Estimated by a model fitted to DFT

| Crystal | Theory | Remark | Work of separation [J/m²] |
|---|---|---|---|
| W (110) in contact with wurtzite-structured BeO (112̄0) | surrogate r2SCAN+rVV10 | this method failed a lab check: a work of adhesion's change between two substrates | 1.4 |
| P6/mmm MgB₂ (0001) on Pnma FeB (110) | surrogate r2SCAN+rVV10 | - | 4.3 |